Estimates, from a fitted model

For each compound: ML-estimated Debye characteristic temperature [K]; ML-estimated volume per atom [Å³]; ML-estimated enthalpy of formation from the elements [eV/atom]; ML-estimated melting temperature [K]; ML-estimated highest optical phonon frequency [cm⁻¹]
Ba₉Co₃Bi₄Pt₃O₂₄ | 283, 15.28, -1.98, 1619, 639
Mn₂HRu | 451, 10.43, -0.13, 1354, 695
CaPdP₃ (space group I4mm, #107) | 355, 18.43, -0.77, 1248, 440
LaFe₀.₀₄Ni₁.₉₆B₂C | 487, 11.81, -0.46, 1842, 953
Sr3Ga2P6H6O18 | 385, 12.32, -2.25, 984, 1945
Ca₅Y₂Ir₃ | 201, 26.7, -0.42, 1241, 216
CaSnGa | 262, 25.3, -0.52, 1094, 230
Cs₃Rb₂Fe₃P₂Se₁₂ | 146, 31.9, -0.81, 918, 434
KCrF₄ | 403, 14.39, -3.09, 1277, 576
Y₅Rh₂In₄ | 258, 23.7, -0.75, 1489, 200
Ca₂YGaSe₆ | 240, 25.5, -1.66, 1352, 284
NdPd₂As₂ | 259, 18.44, -0.92, 1611, 246
Ba0.32K0.68CaO3 | 375, 15.45, -2.15, 1340, 819
LiCu | 283, 13.30, -0.05, 751, 384
Ag₀.₉₉₇₇Au₀.₀₀₂₃ (space group Fm-3m, #225) | 224, 17.02, 0.00, 1231, 168
HfSb | 254, 23.3, -0.73, 1971, 201